Estimates, from a fitted model

For each compound: ML-estimated thermal conductivity [W/(m K)]; ML-estimated Debye characteristic temperature [K]
Ag0.5In0.9Ga0.1Cu0.45Te2 | 1.49 177
VCuSe2 | 1.82 236
Rb3Yb3Zn3SeS10 | 1.32 225
LiGeGaS3 | 1.72 292
Sm3AsSe3 | 1.69 243
Eu2SiSe2O10 | 2.99 361
Fe0.2Mn0.8Ge | 4.70 406
Ca2AuP2 (space group Cmcm, no. 63) | 1.86 283